Rough figures, taken from calculations and perturbed at random.

Approximate HSE | Ge on Zr's site next to a vacancy of Zr in monoclinic ZrO2 (P21/c) (remark: the host may rearrange around Ge_Zr–v_Zr(0); the host may rearrange around Ge_Zr–v_Zr(-2)) | transition level ε(2-/0) measured from the VBM | about 2.17 eV
Q: What is the approximate PBE0 Eb (energy released on pairing) for Al(Si) (q = -1) + P(Si) (q = -3) ⇌ (Al(Si)–P(Si)) (q = -4) for the aluminum-phosphorus pair (Al(Si)–P(Si)) in HfSiO₄ (hafnium silicate) (I4₁/amd, No. 141) (remark: Al_Si–P_Si(-4) has rearranged away from the named sites; some electrons of Al_Si–P_Si(-4) may be the host's own; some electrons of P_Si(-3) may be the host's own)? A: about -0.9 eV.
The unrelaxed interfacial separation energy per unit area for the crystalline V₃AlN₄/a-Al₂O₃ interface, with 4.5 interfacial O atoms per nm² (remark: a learned potential made the glass), according to approximate r²SCAN, is about 4.2 J m-2.
For a system consisting of monolayer TiS3 on Ag(111), the approximate r2SCAN+rVV10 unrelaxed separation energy per unit area is 1.20 J m-2.
Checked the approximate r2SCAN (VASP, relaxed) segregation energy E_seg from the bulk for S for Si in plane 2 (site 1, with 4 Si as neighbours) at a contact of amorphous Ti0.50Si0.50 on Si, sample 23 and got about -1.1 eV.
The value we adopt for the approximate r²SCAN ΔE_seg per defect of a (112̄1) grain boundary in ruthenium with oxygen occupying interstitial position 2 is -0.64 eV.
The approximate r²SCAN number for the vacancy formation energy (Evf) of Cr migration by the vacancy mechanism in Pt (Fm-3m, fcc, on Pt's site, paired with a vacancy of Pt) (remark: In r2SCAN the guest polarises the host, so that the supercell has 14 Bohr magnetons at the lowest form, and 8 at the saddle) is about 0.74 eV.
For a system consisting of the hafnium-vacancy pair (Hf(Y)–V(O)) in cubic yttrium oxide, the approximate r²SCAN transition level ε(1+/2+) measured from the VBM is 3.44 eV.
For the Em (3D, upper bound) for bromine interstitial migration in ordered crystalline IGZO (P2/m, No. 10, q = +1), the approximate r²SCAN value is 2.4 eV.
In the approximate HSE06 with spin–orbit coupling description of the AlP₀.₃₇₅As₀.₆₂₅/Ga₀.₆₂₅Al₀.₃₇₅As heterojunction grown on GaAs(001), the valence band offset Ev(AlAs₀.₆₂₅P₀.₃₇₅) − Ev(Al₀.₃₇₅Ga₀.₆₂₅As) is -0.6 eV.
If approximate r2SCAN+rVV10 with HSE06 band edges is used for a LaOCl/W₀.₇₅Mo₀.₂₅Te₂ heterobilayer (remark: this method failed a lab check: barrier for holes), the resulting valence band offset Ev(Mo₀.₂₅W₀.₇₅Te₂) − Ev(LaOCl) is 3.01 eV.
Approximate HSE predicts the metastable transition level ε(4+/5+) measured down from the CBM for N on O's site next to Si on La's site in hexagonal La2O3 (P-3m1) (remark: N_O–Si_La(+5) may not be converged) to be about 3.7 eV.
Approximate HSE predicts the valence band offset Ev(AlN) − Ev(GaN) for the interface of AlN on GaN(0001) to be about -0.46 eV.
